# Estimates from a network trained on simulations for known or invented materials (not first-principles results)

[ML-r2SCAN meta-GGA] Nb4Ga2CN (Pmmn): R at λ = 550 nm = 53 %
[ML-r²SCAN+U] Rb2Cu2Mo3O12 (P-1): longitudinal wave velocity = 3.7 km s⁻¹
[ML-r2SCAN meta-GGA] Y7Hf6Ge3Rh7 (Pm): mass density = 9.0 g/cm^3
[ML-r2SCAN meta-GGA] Cu4NbSe4 (I-42m), at 300 K: median group speed of heat-conducting phonon modes = 2.0 km s⁻¹